Machine-learning estimates, not calculations

Formula, Symmetry, System, Theory, Result
wurtzite GaN, P63mc, B on Ga's site next to Lu on Ga's site, ML-estimated HSE, "pair binding energy (neutral defects, > 0 is attractive) 0.3 eV"
Si, -, complex of interstitial Si and interstitial Si, estimated HSE, "pair binding energy (Si_i^0 + Si_i^0 → (Si_i–Si_i)^0, > 0 is attractive) 3.64 eV"
4H-SiC, P63mc, Ga on Si's site next to interstitial N, ML-HSE, "pair binding energy (Ga_Si^- + N_i^+ → (Ga_Si–N_i)^0, > 0 is attractive) 0.85 eV"
zinc-blende ZnSe, F-43m, Cl on Se's site next to Hf on Zn's site, ML-estimated HSE, "pair binding energy (Cl_Se^+ + Hf_Zn^+ → (Cl_Se–Hf_Zn)^2+, > 0 is attractive) -0.26 eV"
cubic diamond (C), -, complex of P on a lattice site and a Cu interstitial defect, ML-HSE, "pair binding energy (P_C^0 + Cu_i^- → (P_C–Cu_i)^-, > 0 is attractive) 1.67 eV"
ordered Hf0.5Zr0.5O2, #7, "complex of a B atom occupying a Zr lattice site and an O vacancy, ordered alloy", estimated HSE, "pair binding energy (B_Zr^- + V_O^0 → (B_Zr–V_O)^-, > 0 is attractive) 0.64 eV"
diamond-cubic Ge, Fd-3m, N on Ge's site next to interstitial Be, ML-estimated HSE, "pair binding energy (N_Ge^- + Be_i^0 → (N_Ge–Be_i)^-, > 0 is attractive) 1.87 eV"
zircon (ZrSiO4), -, complex of a Cl atom occupying an O lattice site and a Ti atom occupying a Zr lattice site, ML-estimated HSE, "pair binding energy (Cl_O^+ + Ti_Zr^0 → (Cl_O–Ti_Zr)^+, > 0 is attractive) 0.5 eV"